## ErPdAl in Pnma
ML-DFT-r2SCAN results
interband ε2 (2 eV): 18